Surrogate-model predictions

With ML-predicted DFT-HSE06, we obtain for a Fe–N defect pair (Fe_{i}–N_{O}) in m-hafnium(IV) oxide (remark: shallow levels aren't counted) a trap level Et − Ev (5+/6+) of 0.63 eV.
Calculations on a Mn–F defect pair (Mn_{i}–F_{i}) in bixbyite scandium sesquioxide with estimated DFT-HSE06 (remark: shallow levels aren't counted) yield a trap level Et − Ev (2+/3+) of 1.09 eV.
Calculations on In on Ge's site next to Mg on Ge's site in alpha-quartz GeO2 (space group P3121) with ML-estimated DFT-HSE06 (remark: shallow levels aren't counted) yield an acceptor ionization energy (-/0) of 1.87 eV.
Calculations on a Na–C defect pair (Na_{Zn}–C_{S}) in cubic zinc monosulfide with estimated DFT-HSE06 (remark: shallow levels aren't counted) yield a trap level Et − Ev (+/2+) of 0.06 eV.
Calculations on a vacancy–Li defect pair (V_{La}–Li_{La}) in rhombohedral lanthanum aluminium oxide (space group R-3c, No. 167) with ML-DFT-HSE06 (remark: shallow levels aren't counted) yield a trap level Et − Ev (3-/2-) of 1.01 eV.
With ML-DFT-HSE06, we obtain for an In–B defect pair (In_{Y}–B_{Y}) in cubic yttrium sesquioxide (space group Ia-3, No. 206) (remark: shallow levels aren't counted) a trap level Et − Ev (2-/-) of 5.06 eV.
Calculations on a C–In defect pair (C_{i}–In_{Zr}) in ordered Hf0.5Zr0.5O2 (space group Pc, No. 7) (atomically ordered alloy) with ML-DFT-HSE06 (remark: shallow levels aren't counted) yield a trap level Et − Ev (5-/4-) of 5.52 eV.
With ML-estimated DFT-HSE06, we obtain for an O–Ta defect pair (O_{i}–Ta_{Si}) in beta-trisilicon tetranitride (remark: shallow levels aren't counted) a trap level Et − Ev (3-/2-) of 5.47 eV.
Calculations on a Sn–Cd defect pair (Sn_{Si}–Cd_{Si}) in quartz (silicon(IV) oxide) (space group P3_221, No. 154) with estimated DFT-HSE06 (remark: shallow levels aren't counted) yield an acceptor ionization energy (-/0) of 2.03 eV.
Calculations on an O–In defect pair (O_{Si}–In_{Si}) in 4H-carborundum with ML-DFT-HSE06 (remark: shallow levels aren't counted) yield an acceptor ionization energy (-/0) of 1.67 eV.
With surrogate DFT-HSE06, we obtain for a N–La defect pair (N_{O}–La_{Zn}) in zincite (zinc monoxide) (remark: shallow levels aren't counted) a trap level Et − Ev (3+/4+) of 0.01 eV.
Calculations on a vacancy–Re defect pair (V_{Zn}–Re_{Zn}) in cubic zinc telluride with ML-estimated DFT-HSE06 (remark: shallow levels aren't counted) yield a trap level Et − Ev (2-/-) of 1.71 eV.
Calculations on a Sr–K defect pair (Sr_{Si}–K_{Hf}) in hafnon (hafnium(IV) silicate) with ML-predicted DFT-HSE06 (remark: shallow levels aren't counted) yield a trap level Et − Ev (4-/3-) of 3.31 eV.
Calculations on a Cd–Al defect pair (Cd_{B}–Al_{B}) in hexagonal boron nitride with ML-DFT-HSE06 (remark: shallow levels aren't counted) yield an acceptor ionization energy (-/0) of 2.05 eV.
Calculations on Cl on N's site next to F on N's site in wurtzite GaN (space group P63mc) with surrogate DFT-HSE06 (remark: shallow levels aren't counted) yield a trap level Et − Ev (2+/4+) of 1.56 eV.
With surrogate DFT-HSE06, we obtain for a Ti–Ca defect pair (Ti_{Mo}–Ca_{Mo}) in molybdenite (moly disulfide) (space group P6_3/mmc, No. 194) (remark: shallow levels aren't counted) an acceptor ionization energy (-/0) of 0.14 eV.